Learned estimates of DFT results for possibly hypothetical materials (not first-principles results):

We ran ML-DFT (r2SCAN) on Al₂ZrO₅ (P2₁/c) (remark: without LO-TO splitting) and found that its ω_max(Γ) is 876 cm^-1.

We ran ML-DFT (r2SCAN) on K₃AgMo₂O₈ (P3̄m1) (remark: without LO-TO splitting) and found that its ω_max(Γ) is 933 cm^-1.

When TlAlTiSiO₆ (I4₁/a) is calculated with ML-r2SCAN+U (remark: without LO-TO splitting), the ω_max(Γ) is 1122 cm^-1.

We ran ML-DFT (r2SCAN) on Pd₆PH₂ (Cmcm) (remark: without LO-TO splitting) and found that its ω_max(Γ) is 868 cm^-1.